Surrogate-model predictions

SiC [F-43m], interstitial P diffusion, 3C, charge +1 / ML-predicted HSE06 / long-range migration barrier: 1.9 eV
zinc-blende ZnTe, +4 state of Si atom at an interstitial site / ML-predicted r2SCAN / migration enthalpy: 1.35 eV